MgNi4As3 (Imm2) was studied in ML-r²SCAN+rVV10, where its predicted band gap equals 0.00 eV. Sr3Ca2Ag (P-1) was studied in ML-r2SCAN meta-GGA, where its predicted band gap equals 0.00 eV. ZnWP2O7 (P-1) was studied in ML-r²SCAN+U, where its predicted band gap equals 2.86 eV. Within ML-r²SCAN+rVV10, C16H14ClNO4 (P-1) is found to have a predicted band gap of 2.56 eV.